All values below are estimates from a machine-learned model of what the named method would give, not calculations or measurements. Some random noise has been added.

The predicted relaxed work of separation for Cu(001) on α-MoB-type MoB(112) with B at an areal density of 3.9 nm^-2 trapped beneath the film (remark: this method has passed no lab check, and failed one on pairs that react), using surrogate r2SCAN+rVV10, is about 3.84 J/m2.
We report the surrogate r2SCAN+rVV10 separation energy per unit area (after relaxation, impurity kept on the side that minimizes the energy) for a layer of Al(111) on a substrate of HfO2(101) (tetragonal zirconia structure) with 1.1e15 S atoms per square centimetre sandwiched between them (remark: this method failed a lab check: a work of adhesion's change between two substrates) as 0.9 J/m2.
The short answer is that the surrogate HSE06 defect-pair binding energy (all species neutral, positive for attraction) for the first-neighbour pair formed by Cd substituting for Ge and the Br-on-Ge substitution in Ge (Fd-3m) is 2.4 eV.
The surrogate HSE06 number for the neutral binding energy (referenced to the two isolated neutral defects, positive if pairing is favoured) of Pd on the Ce sublattice and the Te-on-O substitution side by side in CeO2 (Fm-3m) is about 3.25 eV.
In surrogate HSE06, the defect-defect binding energy associated with the nearest-neighbour pair of a single Br atom replacing N and one Sc atom in an interstitial position in BN (F-43m) (remark: all defects neutral) is 0.3 eV.
Property: overall binding energy; system: the AlSnV cluster in Ge (Fd-3m) (remark: all defects neutral); surrogate HSE06 value: 1.5 eV.
Surrogate r2SCAN puts the best-site segregation energy (interface minus semiconductor interior) for a single Au interstitial in the interfacial region of amorphous Y0.6B0.4O1.5/Si(001) (remark: an idealized interface; a learned potential made the glass) at about -0.9 eV.
With surrogate r2SCAN+rVV10, the separation energy per unit area (after relaxation, impurity kept on the side that minimizes the energy) for the interface between Re(0001) and wurtzite-type AlN(11-20) containing S at 1/4 monolayer coverage (remark: this method failed its lab check) is 0.7 J/m2.
The surrogate HSE06 functional places the pair binding strength (energy by which the neutral pair lies below its separate neutral constituents) for the 1NN complex of a single W atom replacing Al with the C_La substitutional defect in LaAlO3 at 2.3 eV.
For a layer of In(101) on a substrate of Sr-ended cubic perovskite-type SrMoO3(001) with H at a coverage of 0.88 ML sandwiched between them (remark: this method has passed no lab check, and failed one on pairs that react), surrogate r2SCAN+rVV10 gives the relaxed separation work (lower of the values for leaving the impurity on the film or on the substrate) as 0.6 J/m².
Within surrogate r2SCAN, the segregation energy per dopant atom for an interstitial Ti atom at the junction of ReSi and Si(111) (remark: an idealized interface) comes to -1.64 eV.
When an interstitial Ta atom and a single F atom replacing N on neighbouring sites in BN (P63/mmc) is treated with surrogate HSE06, the pairing energy (isolated neutral defects minus neutral pair, positive if bound) is 3.3 eV.
